ML-r2SCAN meta-GGA predicts that the (10-14) facet of Ac1 C2 Hf1 (R-3m, No. 166) has a surface energy σ of 0.71 J/m^2. ML-r2SCAN meta-GGA gives the (1 0 2) surface of Ti-Cu-Au compound Ti<sub>4</sub>CuAu<sub>3</sub> (Pmm2, no. 25) a surface energy σ of 1.67 J/m^2. ML-r2SCAN meta-GGA predicts that the (11-20) surface of Rb2KInH6 (P-3m1) has a surface energy σ of 0.19 J/m^2. ML-r2SCAN+rVV10 predicts that the (001) surface of BaAu2W2 (P21/m) has a surface energy σ of 0.74 J/m^2. ML-DFT (PBEsol) gives the (1 1 0) surface of Li<sub>5</sub>Hf<sub>6</sub>PtSe<sub>24</sub> (lithium hafnium platinum selenide) (P-4m2, no. 115) a surface energy σ of 0.27 J/m^2. ML-r2SCAN meta-GGA predicts that the (310) surface of Nd2Al2Cr2HgSe10 (P42/mnm) has a surface energy σ of 0.54 J/m^2. ML-r2SCAN meta-GGA gives the (010) surface of Ag2SiSeS2 (Cmc21) a surface energy σ of 0.26 J/m^2. ML-r2SCAN+rVV10 predicts that the (1 1 3) surface of Cu-Ga compound Cu<sub>2</sub>Ga<sub>3</sub> (P4/mmm, no. 123) has a surface energy σ of 1.00 J/m^2.